ML estimates for known or invented materials:

ML-DFT-r2SCAN run on a-SiO2/a-HfO2 (oxide layer: 75% Cs + 25% Tl) (remark: a learned potential made the glass; this method failed a lab check; the HfO2 is largely crystalline) finished: threshold voltage shift ΔVth = -2.006 V
ML-DFT-r2SCAN run on VRhAu6 [P4/mmm, No. 123] finished: formation enthalpy = -0.01 eV atom⁻¹